{"formula": "In on AlAs(001)", "xc": "ML-r²SCAN", "interfacial energy per unit area (γ_int) [J/m2]": 0.4}
{"formula": "film of RhTe on InGaP2(110)", "xc": "ML-r²SCAN", "interfacial energy per unit area (γ_int) [J/m2]": 0.3}
{"formula": "film of Sc5Si3 on Si(111), with segregated Ti", "xc": "ML-r²SCAN", "interfacial energy per unit area (γ_int) [J/m2]": 0.4}
{"formula": "ZrPd3 on BP(110)", "xc": "ML-r²SCAN", "interfacial energy per unit area (γ_int) [J/m2]": 1.9}
{"formula": "film of AuGa2 on AlP(110)", "xc": "ML-r²SCAN", "interfacial energy per unit area (γ_int) [J/m2]": 0.9}
{"formula": "film of Zr3Cu4Si2 on CdTe(001)", "xc": "ML-r²SCAN", "interfacial energy per unit area (γ_int) [J/m2]": 0.4}
{"formula": "film of Ag on GaP(001)", "xc": "ML-r²SCAN", "interfacial energy per unit area (γ_int) [J/m2]": 1.0}
{"formula": "ErAs on CdS(000-1)", "xc": "ML-r²SCAN", "interfacial energy per unit area (γ_int) [J/m2]": -0.9}